Values estimated by a neural network for possibly hypothetical materials (not first-principles results)

ML-r2SCAN, quasi-harmonic to first order run on Tm2NiV (Amm2) finished: average linear CTE at 300 K (r2SCAN) = 10.7 10⁻⁶/K
ML-r2SCAN, quasi-harmonic to first order run on Al16SiSb15 (I-43m) finished: average linear CTE at 300 K (r2SCAN) = 4.8 10⁻⁶/K
ML-r2SCAN, quasi-harmonic to first order run on Sm2BeC2 (I4/mmm) finished: average linear CTE at 300 K (r2SCAN) = 7.1 10⁻⁶/K
ML-r2SCAN, quasi-harmonic to first order run on TaFeCo4B4 (Pm-3m) finished: average linear CTE at 300 K (r2SCAN) = 7.1 10⁻⁶/K
ML-r2SCAN, quasi-harmonic to first order run on CaY4MgTe8 (Fd-3m) finished: average linear CTE at 300 K (r2SCAN) = 7.5 10⁻⁶/K
ML-r2SCAN, quasi-harmonic to first order run on Bi2O2(SO4) (C2/c) finished: average linear CTE at 300 K (r2SCAN) = 13.9 10⁻⁶/K
ML-r2SCAN+rVV10, quasi-harmonic to first order run on SbInTe2 (R-3m) finished: average linear CTE at 300 K (r2SCAN) = 22.5 10⁻⁶/K
ML-r2SCAN run on Mg6VHSe2O14 (P21/c) finished: mean linear CTE at 300 K = 9.8 10⁻⁶/K
ML-r2SCAN, quasi-harmonic to first order run on Pt2ZrO6 (P-31m) finished: average linear CTE at 300 K (r2SCAN) = 3.8 10⁻⁶/K
ML-r2SCAN, quasi-harmonic to first order run on NiSnO3 (Cmcm) finished: average linear CTE at 300 K (r2SCAN) = 8.0 10⁻⁶/K
ML-r2SCAN, quasi-harmonic to first order run on Hf15VO32 (P1) finished: average linear CTE at 300 K (r2SCAN) = 6.5 10⁻⁶/K
ML-r2SCAN run on MnFe2Ir (Cmcm) finished: mean linear CTE at 300 K = 10.8 10⁻⁶/K
ML-r2SCAN, quasi-harmonic to first order run on CeCdPO6 (P6_322) finished: average linear CTE at 300 K (r2SCAN) = 5.6 10⁻⁶/K
ML-r2SCAN+rVV10 run on In2TeSe (R3m) finished: mean linear CTE at 300 K = 9.2 10⁻⁶/K
ML-r2SCAN, quasi-harmonic to first order run on Zn2Ti3O8 (C2/m) finished: average linear CTE at 300 K (r2SCAN) = 9.2 10⁻⁶/K
ML-r2SCAN, quasi-harmonic to first order run on Sn2InTe (R-3m) finished: average linear CTE at 300 K (r2SCAN) = 22.3 10⁻⁶/K